Estimates from a network trained on simulations for materials that may not exist (not first-principles results).

When NiSc2S in No. 63 is calculated with ML-DFT-r2SCAN, the ε_2^inter(1.5 eV) is 15.